Compound, Symmetry, Functional, Static k value
tetragonal Hg₅Zn₇S₁₂, "I4̄, #82", ML-HSEsol, 12